Output of a DFT surrogate for real and hypothetical materials:

ML-HSE06 predicts that a Sc-on-La antisite in La1 Sc1 Te3 (#12) (remark: further charges may be stable) has a transition level above valence band (+1/0) of 0.01 eV.

ML-r2SCAN with HSE06 band edges gives a native O interstitial in Ge4 O9 Ra1 (#5) (remark: further charges may be stable) a transition level above valence band (+1/0) of 1.84 eV.

ML-r2SCAN+rVV10 with HSE06 band edges gives a native Sb interstitial in Al1 B2 In3 Sb6 (#160) (remark: further charges may be stable) a transition level above valence band (+1/0) of 0.21 eV.

ML-HSE06 gives a Mn substitutional on Al in Al2 As1 Se4 (#126) (remark: further charges may be stable) a transition level above valence band (+1/0) of 0.06 eV.